# ML estimates for possibly hypothetical materials

Calculations on cubic MgBe3Se4 in P-43m, no. 215 with ML-r2SCAN yield a lattice contribution to the thermal conductivity at room temperature (directional average, single isotope per element, r2SCAN + BTE) of 31 W/m-K.